Estimated by a model fitted to DFT

SrPd5(10-10) on a cubic GaN(111)A substrate; surrogate r2SCAN+rVV10 (remark: this method failed a lab check: work of separation); ideal work of separation: 3.5 J m⁻²
NiTe2(0001) on a BiI3(0001) substrate; surrogate r2SCAN+rVV10 (remark: this method failed a lab check: work of separation); ideal work of separation: 0.3 J m⁻²